Sn(100)–single-layer BiOI interface by ML-r2SCAN+rVV10 -> unrelaxed work of separation 0.3 J/m²
Nb(100)–single-layer PbI₂ interface by ML-r2SCAN+rVV10 -> unrelaxed work of separation 2.6 J/m²
TiSe₂–single-layer ZrS₂ interface by ML-r2SCAN+rVV10 -> unrelaxed work of separation 0.3 J/m²
TiN(100)–single-layer Sb₂Te₃ interface by ML-r2SCAN+rVV10 -> unrelaxed work of separation 0.7 J/m²
Sc(0001)–single-layer PtSe₂ interface by ML-r2SCAN+rVV10 -> unrelaxed work of separation 3.8 J/m²
monolayer Bi2Te3 on TiC(100) by ML-r2SCAN+rVV10 -> unrelaxed work of separation 0.4 J/m²
monolayer antimonene on NbN(100) by ML-r2SCAN+rVV10 -> unrelaxed work of separation 1.4 J/m²
monolayer PtS2 on Zr(10-10) by ML-r2SCAN+rVV10 -> unrelaxed work of separation 6.5 J/m²
HfN(100)–single-layer arsenene interface by ML-r2SCAN+rVV10 -> unrelaxed work of separation 1.7 J/m²
ZrSiS–single-layer PtS₂ interface by ML-r2SCAN+rVV10 -> unrelaxed work of separation 0.3 J/m²
ZrSiSe–single-layer WS₂ interface by ML-r2SCAN+rVV10 -> unrelaxed work of separation 0.3 J/m²
W(111)–single-layer MoS₂ interface by ML-r2SCAN+rVV10 -> unrelaxed work of separation 2.2 J/m²